Surrogate-model predictions

{"formula": "film of tetragonal MgSiAs2(101) on cubic UO3(100)", "xc": "estimated r2SCAN+rVV10", "W_sep [J/m²]": 1.08}
{"formula": "Fm-3m HoS(100) on Fm-3m Ac(100)", "xc": "estimated r2SCAN+rVV10", "W_sep [J/m²]": 1.52}
{"formula": "film of cubic Na2Se(111) on orthorhombic Si2N2O(100)", "xc": "estimated r2SCAN+rVV10", "W_sep [J/m²]": 0.85}
{"formula": "Na(110)/scheelite-type BaWO4(101)", "xc": "estimated r2SCAN+rVV10", "remark": "this method failed a lab check: a work of adhesion's change between two substrates", "W_sep [J/m²]": 0.52}
{"formula": "film of cubic TmAu(110) on hexagonal NiAs(10-10)", "xc": "estimated r2SCAN+rVV10", "W_sep [J/m²]": 2.62}
{"formula": "film of cubic Cr(110) on orthorhombic RuGa2(111)", "xc": "estimated r2SCAN+rVV10", "remark": "this method failed a lab check: work of separation", "W_sep [J/m²]": 3.09}
{"formula": "film of tetragonal In(101) on monoclinic LaVO4(010)", "xc": "estimated r2SCAN+rVV10", "remark": "this method failed a lab check: work of separation", "W_sep [J/m²]": 0.42}
{"formula": "film of hexagonal TaB2(10-12) on tetragonal PaAs2(001)", "xc": "estimated r2SCAN+rVV10", "W_sep [J/m²]": 2.34}